Machine-learning estimates, not calculations

A Ta atom occupying a Hf site paired with a Be_i interstitial in monoclinic HfO2 (space group P21/c) was studied in ML-estimated HSE06 (remark: shallow levels aren't counted), where its transition level for +1/0 relative to the VBM equals 4.51 eV.
A Ni_i interstitial beside Ge on the Al site in zinc-blende AlAs was studied in ML-HSE06 (remark: shallow levels aren't counted), where its transition level above valence band (+2/+1) equals 0.09 eV.
The Nb_Mo-Re_Mo complex in bulk 2H-MoS2 was studied in ML-predicted HSE06 (remark: shallow levels aren't counted), where its thermodynamic charge transition level (0/-1) from the valence band equals 1.42 eV.
The Be_Si-Ga_Si pair in zinc-blende SiGe (space group F-43m) (an ordered alloy) was studied in estimated HSE06 (remark: shallow levels aren't counted), where its ε(-2/-3) above the valence band maximum equals 0.38 eV.
A nearest-neighbor pair of Re in place of one Ga atom and a Hf atom occupying an In site in InGaZnO4 (space group P2/m) (an ordered alloy) was studied in ML-predicted HSE06 (remark: shallow levels aren't counted), where its thermodynamic charge transition level (+2/+1) from the valence band equals 2.58 eV.
The O_N substitutional defect and a single Cl atom replacing N side by side in hexagonal BN was studied in estimated HSE06 (remark: shallow levels aren't counted), where its transition level for +3/+2 relative to the VBM equals 2.38 eV.
Within ML-estimated HSE06, the Ca_Sn-Li_i complex in rutile SnO2 (remark: shallow levels aren't counted) is found to have a thermodynamic charge transition level (0/-1) from the valence band of 0.79 eV.
The Na_Al-Nb_Al complex in wurtzite AlN was studied in ML-estimated HSE06 (remark: shallow levels aren't counted), where its thermodynamic -1/-2 level above the valence band equals 4.92 eV.
Within ML-estimated HSE06, the Al_Zn-C_O complex in wurtzite ZnO (space group P63mc) (remark: shallow levels aren't counted) is found to have a transition level above valence band (+3/+1) of 0.25 eV.
Within surrogate HSE06, a complex of Ca at a Ga site and substitutional Mo on the Ga sublattice in α-GaN (remark: shallow levels aren't counted) is found to have a location of ε(+2/+1) above the valence band edge of 1.29 eV.
C at a site normally held by Sr adjacent to a single Na atom replacing Ti in tetragonal SrTiO3 was studied in estimated HSE06 (remark: shallow levels aren't counted), where its energy of the +1/-1 transition above the valence band top equals 1.06 eV.
A vacancy left by a missing Zr atom with Sc substituting for Zr as its nearest neighbour in monoclinic ZrO2 was studied in surrogate HSE06 (remark: shallow levels aren't counted), where its -1/-2 charge-state transition energy above the VBM equals 2.14 eV.
The Mn_Mg-Se_O pair in rock-salt MgO was studied in ML-HSE06 (remark: shallow levels aren't counted), where its ε(+1/0) − E_V equals 2.73 eV.
Within ML-estimated HSE06, selenium on the oxygen site paired with a fluorine interstitial in bixbyite In2O3 (space group Ia-3) (remark: shallow levels aren't counted) is found to have a ε(+1/-1) above the valence band maximum of 1.85 eV.
Within ML-HSE06, Ca replacing a Hf atom paired with a W atom occupying a Hf site in Hf0.5Zr0.5O2 in hafnia's polar orthorhombic form, with Hf and Zr in alternate (001) planes (remark: shallow levels aren't counted) is found to have a ε(-5/-6) referenced to the valence band edge of 5.57 eV.
Li at a Si site next to a F interstitial in α-quartz SiO2 (space group P3221) was studied in ML-estimated HSE06 (remark: shallow levels aren't counted), where its location of ε(0/-1) above the valence band edge equals 2.59 eV.
Within ML-HSE06, the nearest-neighbour pair of C substituting for La and a single Al atom replacing La in hexagonal La2O3 (remark: shallow levels aren't counted) is found to have a E(-5/-6) − E_VBM of 5.15 eV.
Within estimated HSE06, the Ga-on-C substitution with one Cl atom in place of a host C atom as its nearest neighbour in 4H-SiC (space group P63mc) (remark: shallow levels aren't counted) is found to have a -1/-2 thermodynamic level (from VBM) of 3.14 eV.
Within estimated HSE06, a vacancy on the Ge sublattice paired with K at an interstitial site at nearest-neighbour distance in diamond-cubic Ge (space group Fd-3m) (remark: shallow levels aren't counted) is found to have a thermodynamic -1/-2 level above the valence band of 0.36 eV.
The Sr-on-Ga substitution in the first coordination shell of Ge occupying one Ga site in beta-Ga2O3 (space group C2/m) was studied in estimated HSE06 (remark: shallow levels aren't counted), where its E(+1/0) − E_VBM equals 0.63 eV.
The 1NN complex of a single Cu interstitial with Cu at an interstitial site in silicon was studied in ML-HSE06 (remark: shallow levels aren't counted), where its (+2/+1) level measured from the valence band maximum equals 0.55 eV.
Within ML-predicted HSE06, a vacancy left by a missing O atom next to a single O vacancy in zircon-type HfSiO4 (remark: shallow levels aren't counted) is found to have a +4/+2 charge-state transition energy above the VBM of 3.04 eV.
Within estimated HSE06, a complex of nitrogen on the arsenic site and nitrogen on the arsenic site in c-BAs (remark: shallow levels aren't counted) is found to have a location of ε(0/-1) above the valence band edge of 1.43 eV.
O on the P sublattice with a vacancy on the P sublattice as its nearest neighbour in zinc-blende InP was studied in estimated HSE06 (remark: shallow levels aren't counted), where its transition level for +2/0 relative to the VBM equals 0.74 eV.